Properties predicted by machine learning for materials that may not exist (not first-principles results):

## Ba$_{6}$MnFe$_{5}$Ge$_{9}$ in No. 65
ML-r2SCAN results
magnetization M: 0.00 μ_B/atom

## Rb$_{2}$Ge$_{8}$Pt$_{2}$Se$_{16}$S$_{3}$ in No. 166
ML-r2SCAN+U results
magnetization M: 0.00 μ_B/atom